# Values estimated by a neural network for materials that may not exist

| compound | space group | method | total intensity of the IR-active modes [km/mol] |
|---|---|---|---|
| Ca2RhWO6 | P21/c, no. 14 | ML-r2SCAN+U and HSE06 | 11093 |
| SrDy2O4 | I-4m2, no. 119 | ML-r2SCAN and HSE06 | 5412 |
| ZnNiP2O7 | C2, no. 5 | ML-PBEsol+U | 8503 |
| CAsO4 | Cmcm, no. 63 | ML-r2SCAN+U and HSE06 | 5705 |
| AgZnRhF6 | P-31c, no. 163 | ML-r²SCAN | 1790 |
| KRbCa2Pd2F10 | Imma, no. 74 | ML-r2SCAN and HSE06 | 3165 |
| CaSrV4N8 | P-31m, no. 162 | ML-r²SCAN | 25792 |
| Sr4GaTaO8 | Cmmm, no. 65 | ML-r²SCAN | 12270 |
| Rb2GeCl4 | P21212, no. 18 | ML-r2SCAN+rVV10 and r2SCAN | 1007 |
| NaSe3 | C2, no. 5 | ML-r2SCAN+rVV10 and r2SCAN | 337 |
| Ag2CaInF7 | Imma, no. 74 | ML-r2SCAN+U and HSE06 | 2240 |
| Rb2Ba2MgI2Cl14 | C2221, no. 20 | ML-r2SCAN+rVV10 and r2SCAN | 2919 |
| BaZnV2O7 | P21/c, no. 14 | ML-r²SCAN | 8123 |
| BaPr2ZnS5 | I4/mcm, no. 140 | ML-r2SCAN and PBEsol+U | 4306 |
| Ba5B4O10F2 | C2/c, no. 15 | ML-r²SCAN | 13705 |
| PbSi(PO4)2 | C2/c | ML-r²SCAN | 11178 |
| Cs3DySc2Zn3Te9 | Cmcm, no. 63 | ML-r2SCAN+rVV10 and r2SCAN | 2945 |
| Ca5Ga6O14 | Cmc21, no. 36 | ML-r²SCAN | 13988 |
| La2VMoO6 | P21/c, no. 14 | ML-r2SCAN+U and HSE06 | 10720 |
| Li5Fe3Sb2O10 | P1 | ML-r2SCAN+U and HSE06 | 13634 |
| GdAlS3 | R3c, no. 161 | ML-r²SCAN | 3437 |
| CaLu2MoO6 | P21/c, no. 14 | ML-r2SCAN+U and HSE06 | 9216 |
| Al2Si6Se9O3 | P21, no. 4 | ML-r2SCAN+rVV10 and r2SCAN | 8218 |
| MgCdZn2S4 | I-42m | ML-r²SCAN | 2438 |
| Mg9SnSb2P6 | Imma, no. 74 | ML-r2SCAN+rVV10 and r2SCAN | 8847 |
| TlSrSbI6 | P312 | ML-r2SCAN+rVV10 and r2SCAN | 1236 |
| MgGeF6 | R-3, no. 148 | ML-r²SCAN | 2086 |
| BaLaAg3SeS3 | P-1, no. 2 | ML-r2SCAN+rVV10 and r2SCAN | 2725 |
| ZrSnTe3Se | Cmc21, no. 36 | ML-r2SCAN+rVV10 and r2SCAN | 927 |
| Ba8Ca3Mn8CrInO29 | P21/c, no. 14 | ML-r2SCAN+U and HSE06 | 32590 |
| Sr2MgCuSO7 | C2, no. 5 | ML-r²SCAN | 7713 |
| BiTiO4 | P-1, no. 2 | ML-r²SCAN | 9095 |